Estimated by a model fitted to DFT

Compound & Method & Remark & Work of separation [J/m²] \\
\hline
Cmcm Pd3S(110) on Im-3m Mo(110) & surrogate r2SCAN+rVV10 & - & 3.93 \\
Zr$_{2}$InN(10-10) [P6$_{3}$/mmc]/TaGe$_{2}$(10-10) [P6$_{2}$22] junction & surrogate r2SCAN+rVV10 & - & 2.71 \\
TiN(100) [Fm-3m]/Cu$_{2}$ZnGeTe$_{4}$(100) [I-4] junction & surrogate r2SCAN+rVV10 & this method failed a lab check: work of separation & 0.63 \\
I41md NbAs(103) on R-3m Th3N4(0001) & surrogate r2SCAN+rVV10 & this method failed a lab check: work of separation & 1.36 \\
BaNb$_{4}$O$_{6}$(001) [P4/mmm]/NbGe$_{2}$(10-10) [P6$_{2}$22] junction & surrogate r2SCAN+rVV10 & - & 1.72 \\
Nb$_{3}$B$_{2}$(100) [P4/mbm]/Pb(100) [Fm-3m] junction & surrogate r2SCAN+rVV10 & - & 2.12 \\
Fm-3m Cu(100) on P-3m1 La2O2Se(01-11) & surrogate r2SCAN+rVV10 & this method failed a lab check: work of separation & 1.13 \\
Al$_{2}$O$_{3}$(100) [C2/m]/KZnF$_{3}$(100) [Pm-3m] junction & surrogate r2SCAN+rVV10 & - & 1.52 \\
Sr(111) on Pb-ended PbTiO3(100) (tetragonal perovskite structure) & surrogate r2SCAN+rVV10 & this method failed a lab check: a work of adhesion's change between two substrates & 1.02 \\
ZrPtGe(001) [Pnma]/Ti(0001) [P6$_{3}$/mmc] junction & surrogate r2SCAN+rVV10 & - & 4.45 \\
Fe$_{3}$C(110) [Pnma]/KSmS$_{2}$(10-14) [R-3m] junction & surrogate r2SCAN+rVV10 & this method failed a lab check: work of separation & 1.46 \\
WB(001) [I4$_{1}$/amd]/Bi$_{2}$Ru$_{2}$O$_{7}$(100) [Fd-3m] junction & surrogate r2SCAN+rVV10 & - & 1.97 \\
BaAg$_{5}$(0001) [P6/mmm]/Hf$_{3}$AlN(001) [Cmcm] junction & surrogate r2SCAN+rVV10 & - & 2.34 \\
CoSi$_{2}$(110) [Fm-3m]/BN(0001) [P6$_{3}$/mmc] junction & surrogate r2SCAN+rVV10 & this method failed a lab check: work of separation & 0.37 \\
CuS$_{2}$(100) [Pa-3]/NbSe$_{2}$(0001) [P6$_{3}$/mmc] junction & surrogate r2SCAN+rVV10 & - & 0.32 \\
PdTe(10-10) [P6$_{3}$/mmc]/TaTe$_{4}$(100) [P4/mcc] junction & surrogate r2SCAN+rVV10 & - & 0.37 \\
Cmcm TaB(111) on Pm-3m NbIr3(100) & surrogate r2SCAN+rVV10 & - & 5.87 \\
Fm-3m PtSn2(111) on I41md NbAs(001) & surrogate r2SCAN+rVV10 & - & 2.69 \\
FeNi$_{3}$(111) [Pm-3m]/BaMg$_{2}$P$_{2}$(0001) [P-3m1] junction & surrogate r2SCAN+rVV10 & this method failed a lab check: work of separation & 1.88 \\
Pnma Ir2Si(001) on R-3 TiNb3O6(10-11) & surrogate r2SCAN+rVV10 & this method failed a lab check: work of separation & 1.58 \\
I41/a BaMoO4(001) on P-3m1 CaMg2Sb2(0001) & surrogate r2SCAN+rVV10 & - & 0.69 \\
PtCoO$_{2}$(11-20) [R-3m]/CoGa(110) [Pm-3m] junction & surrogate r2SCAN+rVV10 & - & 2.54 \\
Sr(001) on PtCoO2(11−20) (delafossite structure) & surrogate r2SCAN+rVV10 & this method has passed no lab check, and failed one on pairs that react & 2.56 \\
PtSn(10-10) [P6$_{3}$/mmc]/NbN(100) [Fm-3m] junction & surrogate r2SCAN+rVV10 & - & 1.25 \\